# Predictions of a model fitted to DFT

Task: estimate the ML-r2SCAN result for the (101) facet of monoclinic lanthanum gallium silicide (La10GaSi5) (space group C2, No. 5).
Answer: specific surface energy 0.90 J/m^2